According to ML-r²SCAN, CaRhTlS$_{4}$ (0001) (R$\bar{3}$, No. 148) has a γ$_{surf}$ of 0.22 J/m2.